| formula | space group | theory | hole effective mass [m0] |
|---|---|---|---|
| Y2SbH3 | No. 12 | ML-r²SCAN | 0.33 |